{"compound": "Pd4Zn3In", "space_group": "I4/mmm", "method": "ML-r²SCAN", "resistivity times mean free path along best axis [×10⁻¹⁶ Ω m²]": 8}
{"compound": "FeRhCo", "space_group": "P3", "method": "ML-r²SCAN", "resistivity times mean free path along best axis [×10⁻¹⁶ Ω m²]": 12}
{"compound": "La2Pd9Cu", "space_group": "P4/mmm", "method": "ML-r²SCAN", "resistivity times mean free path along best axis [×10⁻¹⁶ Ω m²]": 16}
{"compound": "CaCr18CuO40", "space_group": "P1", "method": "ML-r²SCAN", "resistivity times mean free path along best axis [×10⁻¹⁶ Ω m²]": 176}
{"compound": "Zn5Mo5Si6", "space_group": "Cm", "method": "ML-r²SCAN", "resistivity times mean free path along best axis [×10⁻¹⁶ Ω m²]": 25}
{"compound": "La4Ag3Zn2", "space_group": "C2/m", "method": "ML-r²SCAN", "resistivity times mean free path along best axis [×10⁻¹⁶ Ω m²]": 18}
{"compound": "Y2Li2Si", "space_group": "Immm", "method": "ML-r²SCAN", "resistivity times mean free path along best axis [×10⁻¹⁶ Ω m²]": 16}
{"compound": "Ca2Cu4GeAs3", "space_group": "P-4m2", "method": "ML-r²SCAN", "resistivity times mean free path along best axis [×10⁻¹⁶ Ω m²]": 17}
{"compound": "Sr2Ge5Si3", "space_group": "Ibam", "method": "ML-r²SCAN", "resistivity times mean free path along best axis [×10⁻¹⁶ Ω m²]": 12}
{"compound": "Mn6AlGe", "space_group": "P4/mmm", "method": "ML-r²SCAN", "resistivity times mean free path along best axis [×10⁻¹⁶ Ω m²]": 14}
{"compound": "ZrSc2Ni9", "space_group": "R-3m", "method": "ML-r²SCAN", "resistivity times mean free path along best axis [×10⁻¹⁶ Ω m²]": 14}
{"compound": "Ti3Fe2Co", "space_group": "P-3m1", "method": "ML-r²SCAN", "resistivity times mean free path along best axis [×10⁻¹⁶ Ω m²]": 14}
{"compound": "La3As", "space_group": "Pnma", "method": "ML-r²SCAN", "resistivity times mean free path along best axis [×10⁻¹⁶ Ω m²]": 37}
{"compound": "Ba3Fe2Zn4", "space_group": "C2/m", "method": "ML-r²SCAN", "resistivity times mean free path along best axis [×10⁻¹⁶ Ω m²]": 30}
{"compound": "V12PtSi3", "space_group": "Pmmm", "method": "ML-r²SCAN", "resistivity times mean free path along best axis [×10⁻¹⁶ Ω m²]": 15}
{"compound": "BaCaRuO4", "space_group": "I4mm", "method": "ML-r²SCAN", "resistivity times mean free path along best axis [×10⁻¹⁶ Ω m²]": 20}
{"compound": "Sc2CoGe3", "space_group": "R-3m", "method": "ML-r²SCAN", "resistivity times mean free path along best axis [×10⁻¹⁶ Ω m²]": 20}
{"compound": "Sc3Mg2Pd3", "space_group": "P4/mmm", "method": "ML-r²SCAN", "resistivity times mean free path along best axis [×10⁻¹⁶ Ω m²]": 12}
{"compound": "LaPtAgAu", "space_group": "R3m", "method": "ML-r²SCAN", "resistivity times mean free path along best axis [×10⁻¹⁶ Ω m²]": 17}
{"compound": "O2PtRh2", "space_group": "Immm", "method": "ML-r²SCAN", "resistivity times mean free path along best axis [×10⁻¹⁶ Ω m²]": 6.4}
{"compound": "Ca2ScCr4InAg8", "space_group": "Pc", "method": "ML-r²SCAN", "resistivity times mean free path along best axis [×10⁻¹⁶ Ω m²]": 19}
{"compound": "SmPdP", "space_group": "P63/mmc", "method": "ML-r²SCAN", "resistivity times mean free path along best axis [×10⁻¹⁶ Ω m²]": 26}
{"compound": "Mg4CrAu3", "space_group": "P4/mmm", "method": "ML-r²SCAN", "resistivity times mean free path along best axis [×10⁻¹⁶ Ω m²]": 12}
{"compound": "Ba6La", "space_group": "R-3m", "method": "ML-r²SCAN", "resistivity times mean free path along best axis [×10⁻¹⁶ Ω m²]": 41}